# ML estimates for known or invented materials (not calculations)

At the ML model of a dielectric-dependent hybrid + spin-orbit coupling level, a BiAl₀.₂₅Sc₀.₇₅O₃/KNbO₃ heterostructure, pseudomorphic on SrSnO₃(001) (remark: this method failed a lab check) shows a valence band lineup (BiAl₀.₂₅Sc₀.₇₅O₃ measured from KNbO₃) of 0.50 eV.

According to an ML model of a dielectric-dependent hybrid + spin-orbit coupling, NaSbO3/KTaO3 on CaTiO3(001) (remark: this method failed a lab check) has a valence band lineup (NaSbO₃ measured from KTaO₃) of -0.74 eV.

At the ML model of a dielectric-dependent hybrid + spin-orbit coupling level, a KNbO₃/SrZr₀.₂₅Sn₀.₇₅O₃ heterostructure, pseudomorphic on LaScO₃(001) (remark: this method failed a lab check) shows a valence band lineup (KNbO₃ measured from SrZr₀.₂₅Sn₀.₇₅O₃) of 0.76 eV.

According to an ML model of a dielectric-dependent hybrid + spin-orbit coupling, a β-Ga₂O₃/β-Al₀.₇₅In₀.₅Ga₀.₇₅O₃ heterostructure, pseudomorphic on β-AlGaO₃(010) (remark: this method failed a lab check) has a valence band lineup (β-Ga₂O₃ measured from β-Al₀.₇₅In₀.₅Ga₀.₇₅O₃) of -0.12 eV.